Neural-network predictions for possibly hypothetical materials (not first-principles results):

Task: estimate the ML-r²SCAN+rVV10 result for single-layer SnO/TaS2.
Answer: unrelaxed work of separation 0.26 J/m²

Task: estimate the ML-r²SCAN+rVV10 result for single-layer GeS/VN(100).
Answer: unrelaxed work of separation 0.80 J/m²

Q: What does ML-r²SCAN+rVV10 give for single-layer GeS/IrTe2?
A: The unrelaxed work of separation is 0.34 J/m².

Q: What does ML-r²SCAN+rVV10 give for single-layer ZrS2/Rh(110)?
A: The unrelaxed work of separation is 2.37 J/m².

Task: estimate the ML-r²SCAN+rVV10 result for single-layer PtS2/PtTe.
Answer: unrelaxed work of separation 0.34 J/m²

Task: estimate the ML-r²SCAN+rVV10 result for single-layer SnO/RuO2(110).
Answer: unrelaxed work of separation 1.58 J/m²

Task: estimate the ML-r²SCAN+rVV10 result for single-layer α-In2Se3 (tetrahedral In down)/Rh(100).
Answer: unrelaxed work of separation 3.16 J/m²

Task: estimate the ML-r²SCAN+rVV10 result for single-layer MoTe2/Mo(111).
Answer: unrelaxed work of separation 1.66 J/m²